C₆H₁₁BrN₂O [P2₁/m, #11] / ML-r2SCAN+D4 / predicted band gap 4.30 eV
Ba₂Mg₄Ge₃Bi [P3̄m1, #164] / ML-r2SCAN meta-GGA / predicted band gap 0.00 eV
BaNa2ScF8 [P-1] / ML-r2SCAN meta-GGA / predicted band gap 1.08 eV
Zr₂Ni₃Sn [P3̄m1, #164] / ML-r2SCAN meta-GGA / predicted band gap 0.00 eV